Neural-network predictions for materials that may not exist (not calculations):

## CrO<sub>2</sub> (100)/cubic ZnS (100) stack
ML-r2SCAN+rVV10 results
remark: this method failed a lab check
work per unit area to separate the interface into two free surfaces: 0.9 J/m²

## tetragonal K2PtCl4(111)/rhombohedral TeO3(12-32) junction
ML-r2SCAN+rVV10 results
remark: this method failed a lab check
work per unit area to separate the interface into two free surfaces: 0.9 J/m²